# ML estimates for possibly hypothetical materials (not calculations)

compound & symmetry & case & method & result \\
\hline
NdRhIn2 & Cmcm & Rh and Nd on each other's sites, charge: 0 & ML-r2SCAN meta-GGA & site-exchange energy for two neighboring atoms 2.8 eV \\
CsGaS₅Zn₃ & #1 & - & ML-r2SCAN+rVV10 & modulus of rigidity 23 GPa \\